Surrogate-model predictions for possibly hypothetical materials:

Formula; Symmetry; Functional; Result
RuBi2; C2/m; ML-r2SCAN+rVV10; intraband plasma frequency 3.14 eV
NbNi4In; I4/m; ML-DFT-r2SCAN; intraband plasma frequency 2.98 eV
orthorhombic Ga₃Sr₂Ge; No. 69; ML-DFT-r2SCAN; intraband plasma frequency 2.13 eV
tetragonal RhZnSrGe₂; No. 119; ML-DFT-r2SCAN; intraband plasma frequency 4.48 eV
Ca3Mn2In3Ag3Sn8; P21/m; ML-DFT-r2SCAN; intraband plasma frequency 3.24 eV
La5CuMg3; P63/mcm; ML-DFT-r2SCAN; intraband plasma frequency 2.34 eV
monoclinic FeHf₃Sc₃Te₂; No. 5; ML-DFT-r2SCAN; intraband plasma frequency 2.01 eV
cubic GaCu₂Sr; No. 225; ML-DFT-r2SCAN; intraband plasma frequency 5.79 eV
Ni2PtB; Fmmm; ML-DFT-r2SCAN; intraband plasma frequency 4.04 eV
monoclinic Zn₁₁FeLa; No. 12; ML-DFT-r2SCAN; intraband plasma frequency 2.91 eV
Gd4Te7; P-42m; ML-r2SCAN+rVV10; intraband plasma frequency 4.16 eV
hexagonal RhSrAs; No. 194; ML-DFT-r2SCAN; intraband plasma frequency 4.74 eV
tetragonal Bi₄Rb₃Si₁₆; No. 139; ML-DFT-r2SCAN; intraband plasma frequency 2.60 eV
tetragonal Ir₄TaSc₃; No. 139; ML-DFT-r2SCAN; intraband plasma frequency 5.06 eV
Rb6La2CeTh3Se12; P2/m; ML-r2SCAN+rVV10; intraband plasma frequency 1.47 eV
hexagonal Cu₁₅Ga₄Sc₈Ca₃; No. 189; ML-DFT-r2SCAN; intraband plasma frequency 2.93 eV
La4NiCu3; Pmm2; ML-DFT-r2SCAN; intraband plasma frequency 3.54 eV
hexagonal Nb₃Pd₂TeSe₆; No. 189; ML-DFT-r2SCAN; intraband plasma frequency 1.95 eV
tetragonal In₅Sn₆Ge₂Bi₃Te₁₈; No. 119; ML-r2SCAN+rVV10, from the Fermi surface; average plasma frequency ωp 1.44 eV
hexagonal SnAu₆Pd; No. 187; ML-DFT-r2SCAN; intraband plasma frequency 5.73 eV
orthorhombic Pd₁₀Ag₈InMg₄; No. 47; ML-DFT-r2SCAN; intraband plasma frequency 5.53 eV
rhombohedral AlMnCa₃GeB₁₀; No. 148; ML-DFT-r2SCAN; intraband plasma frequency 2.19 eV
hexagonal GaNbPt₂; No. 194; ML-DFT-r2SCAN; intraband plasma frequency 2.99 eV
hexagonal Cu₃Pt₂Ca; No. 191; ML-DFT-r2SCAN; intraband plasma frequency 5.25 eV